Estimates, from a fitted model

Each compound, then its ML-estimated band gap [eV]
Be1.04Si0.4257Ag2.1Sn0.0043Ge0.53Se4, 2.15
Bi8CsKSe13, 0.53
O6Pt0.01Sr0.99Ta2, 3.60
Zn0.4Mg0.6Ga2O4, 4.84
Cl12Cs3FeZn3, 3.28
Rb5CrCl8, 3.15
KAlS3 [P21/c, monoclinic], 3.06
Sr2Zn0.5Mg0.5TeO6, 4.33
CsIn4.8Sb0.2S8, 2.35
K2FeTe8Sn3, 0.78
GeTe0.3Se0.7, 0.70
Zn0.7Cd0.3Se, 2.29
Al0.1Zn0.9Sb0.1Te0.9, 1.93
FeO4PRb, 3.29
Ba3BiV3O12, 2.70
Si0.09W0.91S2, 2.09
Tb2B3NO6, 5.04
K3MoClO4, 4.65
CaTa3.76Nb0.24O11, 4.38
ZnGe0.9Si0.1N2, 3.25
K2Cu3O13Se3, 2.60
Cu1.85Zn0.462Be0.198Cd0.44SnS4.1, 1.46
Zn2AsSbSe5, 1.48
Ba3V3.8Ru0.2O13, 1.78
FeScF6, 4.48
CdHfO3, 4.22
W2CrNaO8, 2.38
Nb2Gd4Na2Rb2O13, 4.38
Ge0.3Sn0.7Se, 0.92
CsGa(GeO3)2, 4.90
NdTb3S6, 2.29
YCrS2O, 1.30